1. Ba<sub>4</sub>Ga<sub>4</sub>Al [P4<sub>2</sub>/n]: ML-r2SCAN meta-GGA rigidity modulus 16 GPa
2. Sc(NH3)F3 [Aem2]: ML-r2SCAN+rVV10 effective hole mass 4 m₀
3. Mg(0001) on LaScO3(001) (orthorhombic perovskite structure): ML-r2SCAN+rVV10 with HSE06 band edges n-type barrier height 1.5 eV
4. Si<sub>23.5</sub>Sr<sub>20</sub>O<sub>35.6</sub>N<sub>20.9</sub> glass: ML-HSE06 hybrid DFT (remark: a learned potential made the glass) predicted band gap including tail states 3.7 eV
5. amorphous Si88Ta12 oxynitride with 28% N: ML-r2SCAN meta-GGA (remark: a learned potential made the glass) E<sub>form</sub> -2.3 eV atom⁻¹
6. HfAl<sub>3</sub> in contact with AlGaN<sub>2</sub> (0001): ML-r2SCAN with HSE06 band edges (remark: this method failed a lab check) n-type barrier height 1.1 eV
7. Ta in Au at 900 K: ML-r2SCAN meta-GGA grain boundary segregation free energy -0.1 eV
8. Y<sub>2</sub>TiSn<sub>4</sub>Se<sub>3</sub>O<sub>18</sub> [P2]: ML-r2SCAN and r2SCAN+rVV10 ε<sub>s</sub> 16
9. TiPdAuBa [P4/mmm]: ML-r2SCAN meta-GGA predicted E<sub>g</sub> 0.0 eV
10. Ti<sub>3</sub>Au in contact with InP (110): ML-r2SCAN with HSE06 band edges (remark: this method failed a lab check) n-type barrier height 0.3 eV
11. YTiIrO6 [C2/c]: ML-r2SCAN meta-GGA B<sub>0</sub> 157 GPa
12. BaB2S4 [P42/mcm], interstitial Ba: ML-r2SCAN with HSE06 band edges (remark: further charges may be stable) donor level (0/1+) above E<sub>v</sub> 3.0 eV
13. HfSnTe3 [Pnma]: ML-r2SCAN+rVV10 effective mass of electrons 0.6 m₀
14. Ru<sub>6</sub>Zn<sub>7</sub> [R-3m]: ML-r2SCAN meta-GGA electron-phonon resistivity at 300 K 56 μΩ-cm
15. amorphous As16Ge22Se56Sr6: ML-r2SCAN with HSE06's shift (remark: a learned potential made the glass; this method failed a lab check) predicted Tauc bandgap E<sub>g</sub> 1.6 eV
16. Si-Al-O glass (cation ratio Si:Al = 56:44): ML-r2SCAN+rVV10 (remark: a learned potential made the glass) E<sub>form</sub> -3.0 eV atom⁻¹
17. Na2BaCd2 [I4/mmm], neutral Na vacancy, Na-rich: ML-r2SCAN meta-GGA ΔE<sub>f</sub> 0.6 eV
18. GeZn<sub>4</sub>N<sub>6</sub> [R-3m]: ML-DFT-LDA rigidity modulus 55 GPa
19. C<sub>2</sub>H<sub>6</sub>N<sub>8</sub>O<sub>5</sub> [P-1]: ML-r2SCAN+rVV10 effective mass of electrons 12 m₀
20. Si<sub>21.3</sub>Ca<sub>21.3</sub>O<sub>44.8</sub>N<sub>12.6</sub> glass: ML-r2SCAN+rVV10 (remark: a learned potential made the glass) ρ 2.9 g/cm³
21. MgAl<sub>2</sub>Br<sub>8</sub> [C2/m]: ML-r2SCAN+rVV10 effective mass of electrons 0.4 m₀
22. BaNd<sub>2</sub>S<sub>4</sub> [I-42d]: ML-HSE06 hybrid DFT (remark: 4f levels left out) predicted E<sub>g</sub> 2.9 eV
23. AgPb2F5 [P21/c]: ML-r2SCAN+rVV10 predicted E<sub>g</sub> 3.5 eV
24. RbKNaGaCl<sub>6</sub> [P2<sub>1</sub>], (100) slab: ML-r2SCAN meta-GGA surface energy γ 0.2 J m-2